Al4P3NO16 (P1), at 300 K; ML-r²SCAN; percentage of κ<sub>lat</sub> carried by phonon coherences: 17.6
Cl<sub>2</sub>HgO<sub>2</sub>Sr<sub>2</sub> (No. 12), calculated at 300 K; ML-r2SCAN+rVV10; percentage of κ<sub>lat</sub> carried by phonon coherences: 5.9
AlFeIn<sub>2</sub>O<sub>6</sub> (No. 146), calculated at 300 K; ML-r2SCAN+U; percentage of κ<sub>lat</sub> carried by phonon coherences: 3.0
Rb2LiVCl6 (C2/m), at 300 K; ML-r2SCAN+U+rVV10; percentage of κ<sub>lat</sub> carried by phonon coherences: 29.8
ClHoO<sub>4</sub>W (No. 2), calculated at 300 K; ML-r²SCAN; percentage of κ<sub>lat</sub> carried by phonon coherences: 11.9
Te<sub>3</sub>Y<sub>2</sub> (No. 62), calculated at 300 K; ML-r²SCAN; percentage of κ<sub>lat</sub> carried by phonon coherences: 9.1
IN<sub>3</sub>Pa<sub>2</sub> (No. 12), calculated at 300 K; ML-r2SCAN+rVV10; percentage of κ<sub>lat</sub> carried by phonon coherences: 3.1
MnS<sub>4</sub>Sb<sub>2</sub> (No. 139), calculated at 300 K; ML-r²SCAN; percentage of κ<sub>lat</sub> carried by phonon coherences: 18.4
Ba13Hg2Te13 (I4/mmm), at 300 K; ML-r²SCAN; percentage of κ<sub>lat</sub> carried by phonon coherences: 9.0
HfO<sub>5</sub>Sc<sub>2</sub> (No. 62), calculated at 300 K; ML-r²SCAN; percentage of κ<sub>lat</sub> carried by phonon coherences: 35.5
CdNd<sub>2</sub>O<sub>2</sub>Se<sub>2</sub> (No. 137), calculated at 300 K; ML-r2SCAN+rVV10; percentage of κ<sub>lat</sub> carried by phonon coherences: 3.3
Al<sub>8</sub>GdO<sub>24</sub>Sc<sub>4</sub>Y<sub>3</sub> (No. 88), calculated at 300 K; ML-r²SCAN; percentage of κ<sub>lat</sub> carried by phonon coherences: 23.0
Rb2PtO2 (Immm), at 300 K; ML-r²SCAN; percentage of κ<sub>lat</sub> carried by phonon coherences: 1.8
InAsO<sub>4</sub>·H<sub>2</sub>O (No. 2), calculated at 300 K; ML-r²SCAN; percentage of κ<sub>lat</sub> carried by phonon coherences: 9.5
HfGa4O8 (C2/m), at 300 K; ML-r2SCAN+U; percentage of κ<sub>lat</sub> carried by phonon coherences: 3.5
CrH<sub>6</sub>Na<sub>2</sub>PdSi<sub>2</sub> (No. 1), calculated at 300 K; ML-r²SCAN; percentage of κ<sub>lat</sub> carried by phonon coherences: 15.2